ML-hybrid DFT (HSE06) gives the (310) surface of La4Sc3Rh9O24 [P212121] (from the bulk band edges) an ionization potential of 5.34 eV. ML-BEEF-vdW, on RPBE's structures gives a (010)-oriented surface of HfMoC2 (hafnium molybdenum carbide) [#1] a BEEF-vdW hydrogen adsorption energy E_ads of -0.53 eV. ML-DFT (r2SCAN) gives Ba deposited on α-Ga2O3(0001) an interfacial energy of -3.91 J/m². ML-r2SCAN+rVV10 gives a-In-H (35 at.% H, balance In, ρ = 1.769 g/cm³) (remark: a learned potential made the glass) a formation energy E_f of 0.01 eV per atom. ML-DFT (r2SCAN) predicts that a (010)-oriented surface of Na3GeSe3 [#14] has an ionization potential of 4.55 eV. ML-DFT (r2SCAN) gives a solid solution of thallium in titanium at a temperature of 550 K a GB segregation free energy of -0.34 eV. ML-r2SCAN and r2SCAN+rVV10 gives Hg2CdS3 (mercury cadmium sulfide) [#9] an electronic dielectric constant of 8.5. ML-r2SCAN+rVV10 predicts that CuZn(110) in contact with corundum-structured In2O3(01−12) (remark: this method failed a lab check) has an ideal work of separation (W_sep) of 1.62 J/m². ML-DFT (PBEsol) gives a (021)-oriented surface of MnTa intermetallic [#59] a γ_surf of 3.28 J/m². ML-r2SCAN+rVV10 gives Ba2CaUS6 (barium calcium uranium sulfide) [#14] a CBM effective mass of 18.7 m₀. ML-r2SCAN with hybrid band edges predicts that amorphous Si0.7Pr0.3O1.35N0.34 on GaN (remark: a learned potential made the glass; this method failed a lab check; 4f levels left out) has a conduction-edge offset (Si0.7Pr0.3O1.35N0.34 relative to GaN) of 2.72 eV. ML-r2SCAN with HSE06 band edges predicts that MoN deposited on InGaAs2(110) (remark: this method failed a lab check) has an n-type SBH of -0.11 eV.